Nb₅Cu₄Mn₄ (space group No. 87), V_Cu⁰ defect, Cu-rich conditions
functional: ML-r2SCAN meta-GGA
formation energy: 1.64 eV

Si₃Ni₄BMo₄ (space group No. 156)
functional: ML-r2SCAN meta-GGA
bulk modulus: 247 GPa

trigonal Sc₂C (0001)/tetragonal WO₃ (001) contact
functional: ML-r2SCAN+rVV10 with HSE06 band edges
remark: this method failed a lab check
electron barrier: -1.01 eV

BiSnSbO₆ (space group No. 163), Fe_Sn defect, in the growth regime where the defect forms most readily
functional: ML-r2SCAN with HSE06 band edges
remark: further charges may be stable
formation energy with Fermi level in mid gap: 0.23 eV

FeInS₃ (space group No. 166)
functional: ML-r2SCAN+U and HSE06
static dielectric constant: 18.9

AgCr(SO₄)₂ (space group No. 148), (101̄1) surface plane, from the bulk band edges
functional: ML-r2SCAN+U
ionization potential: 7.72 eV

Rb₃Cd₉InHg₃Se₂₄S₃ (space group No. 148), (011̄2) surface plane
functional: ML-r2SCAN+rVV10
ionization potential: 4.94 eV

PdGeS₃ (space group No. 55)
functional: ML-GW (G₀W₀@r2SCAN)
predicted band gap: 2.41 eV

Hf₀.₄₁Si₀.₃₅La₀.₂₄O₁.₁₂₃N₀.₅₀₅ glass
functional: ML-r2SCAN+rVV10
remark: a learned potential made the glass
formation energy: -2.85 eV/atom

ordered Mg₀.₅Zn₀.₅Se₀.₅S₀.₅ (space group No. 160), Li_Mg defect, in the growth regime where the defect forms most readily
functional: ML-r2SCAN with HSE06 band edges
remark: further charges may be stable
formation energy with Fermi level in mid gap: -0.06 eV

La₂Cu₃Zn₅ (space group No. 115)
functional: ML-r2SCAN meta-GGA
formation energy: -0.25 eV per atom

ordered NdIn₀.₅Al₀.₅S₃ (space group No. 14)
functional: ML-r2SCAN meta-GGA
mean electron effective mass: 0.83 electron masses

CaMg2SnS4 (space group C2221), K on Ca's site
functional: ML-HSE06 hybrid DFT
remark: further charges may be stable
transition level above valence band (0/-1): 0.06 eV

amorphous Si79Ta12H9 at 2.136 g/cm³
functional: ML-r2SCAN meta-GGA
remark: a learned potential made the glass
static dielectric constant: 16.5

La₂SnF₈ (space group No. 12), (010) surface plane
functional: ML-r2SCAN meta-GGA
surface energy: 0.36 J/m²

(SiO₂)₀.₈₆₄(Al₂O₃)₀.₀₉₁(P₂O₅)₀.₀₄₅ glass
functional: ML-r2SCAN meta-GGA
remark: a learned potential made the glass
static dielectric constant: 4.10